Values estimated by a neural network for possibly hypothetical materials (not calculations)

With ML-r2SCAN+rVV10, we obtain for LaU2Br3Cl3O (P-1) (at 300 K) an isotope-pure lattice thermal conductivity (LTC) of 1.29 W/mK.

With ML-r2SCAN+rVV10, we obtain for Zn2SnN2Se (I-4m2) (temperature: 300) an average LTC at 300 K excluding isotope scattering, from r2SCAN Boltzmann transport calculations of 27.0 W/mK.

Calculations on CuRbTe (C2/m) (temperature: 300 K) with ML-r2SCAN yield an isotope-pure lattice thermal conductivity (LTC) of 1.08 W/mK.

With ML-r2SCAN+rVV10, we obtain for Al4CdSb4Se (I-4) (temperature: 300) an average LTC at 300 K excluding isotope scattering, from r2SCAN Boltzmann transport calculations of 8.0 W/mK.

Calculations on AgCeCsS3 (Cmcm) (temperature: 300) with ML-r2SCAN+rVV10 yield an average LTC at 300 K excluding isotope scattering, from r2SCAN Boltzmann transport calculations of 1.94 W/mK.

Calculations on Ce3CuGeS7 (P63) (at 300 K) with ML-r2SCAN yield an isotope-pure lattice thermal conductivity (LTC) of 2.23 W/mK.

Calculations on Ga5In3Al10Te2S20 (I422) (temperature: 300 K) with ML-r2SCAN+rVV10 yield an isotope-pure lattice thermal conductivity (LTC) of 1.30 W/mK.

With ML-r2SCAN, we obtain for Sn8Ti15SiO48 (Pm) (temperature: 300) an average LTC at 300 K excluding isotope scattering, from r2SCAN Boltzmann transport calculations of 5.8 W/mK.

Calculations on RhCuO2 (R-3m) (temperature: 300 K) with ML-r2SCAN yield an isotope-pure lattice thermal conductivity (LTC) of 88 W/mK.

With ML-r2SCAN+U, we obtain for FeBa3O4 (R-3) (temperature: 300 K) an isotope-pure lattice thermal conductivity (LTC) of 1.83 W/mK.

Calculations on Cd2NiSe3 (Cc) (temperature: 300 K) with ML-r2SCAN+rVV10 yield an isotope-pure lattice thermal conductivity (LTC) of 2.67 W/mK.

Calculations on Li2La3Si3Sn2As15 (Cm) (temperature: 300 K) with ML-r2SCAN yield an isotope-pure lattice thermal conductivity (LTC) of 1.90 W/mK.

Calculations on Ba4Al2Si2Hg2S13 (Pm) (temperature: 300 K) with ML-r2SCAN+rVV10 yield an isotope-pure lattice thermal conductivity (LTC) of 0.70 W/mK.

With ML-r2SCAN+rVV10, we obtain for BeAg2GeSe4 (I-4) (temperature: 300 K) an isotope-pure lattice thermal conductivity (LTC) of 0.69 W/mK.

With ML-r2SCAN, we obtain for Al14SrP8O42 (C2) (temperature: 300 K) an isotope-pure lattice thermal conductivity (LTC) of 3.5 W/mK.

Calculations on CrInLa3S7 (P1) with ML-r2SCAN+rVV10 yield an average LTC at 300 K excluding isotope scattering, from r2SCAN Boltzmann transport calculations of 0.83 W/mK.